Estimated by a model fitted to DFT

Ir2Si(010) [Pnma] with a Ru(10-10) [P6_3/mmc] overlayer by ML-r2SCAN+rVV10 → work of separation 5.1 J/m²
R-3m Y2C(0001) on Cmcm HfGe2(001) by ML-r2SCAN+rVV10 → work of separation 2.4 J/m²